{"formula": "In0.3125Al0.4375Ga0.25N/Al0.6875In0.3125N heterojunction grown on GaN(0001)", "xc": "ML-HSE06 + SOC", "remark": "this method failed a lab check", "CBM of In0.3125Al0.6875N relative to In0.3125Al0.4375Ga0.25N [eV]": 0.22}
{"formula": "ZnSe0.6875S0.3125/GaAs heterojunction grown on Ge(110)", "xc": "ML-HSE06 + SOC", "remark": "this method failed a lab check", "CBM of GaAs relative to ZnS0.3125Se0.6875 [eV]": -0.01}
{"formula": "Si0.59375Ge0.28125Sn0.125/Si heterojunction grown on Si0.1875Ge0.8125(001)", "xc": "ML-HSE06 + SOC", "remark": "this method failed a lab check", "CBM of Si relative to Si0.59375Ge0.28125Sn0.125 [eV]": -0.50}
{"formula": "Zn0.8125Cd0.1875S0.625Se0.375/Ge on AlAs(110)", "xc": "ML-HSE06 + SOC", "remark": "this method failed a lab check", "CBM of Ge relative to Zn0.8125Cd0.1875S0.625Se0.375 [eV]": 0.08}
{"formula": "GaSb0.8125As0.1875/In0.5Al0.5As0.5Sb0.5 heterojunction grown on AlAs(001)", "xc": "ML-HSE06 + SOC", "remark": "this method failed a lab check", "CBM of In0.5Al0.5As0.5Sb0.5 relative to GaAs0.1875Sb0.8125 [eV]": -0.11}
{"formula": "In0.5Ga0.5P/Si on Ge(110)", "xc": "ML-HSE06 + SOC", "remark": "this method failed a lab check", "CBM of Si relative to In0.5Ga0.5P [eV]": -0.56}
{"formula": "GaSb0.5As0.5/In0.4375Ga0.5625As0.8125P0.1875 heterojunction grown on GaAs(001)", "xc": "ML-HSE06 + SOC", "remark": "this method failed a lab check", "CBM of In0.4375Ga0.5625As0.8125P0.1875 relative to GaAs0.5Sb0.5 [eV]": -0.42}
{"formula": "Mg0.9375Cd0.0625Se/In0.25Ga0.75As0.75Sb0.25 heterojunction grown on InP(001)", "xc": "ML-HSE06 + SOC", "remark": "this method failed a lab check", "CBM of In0.25Ga0.75As0.75Sb0.25 relative to Cd0.0625Mg0.9375Se [eV]": -0.76}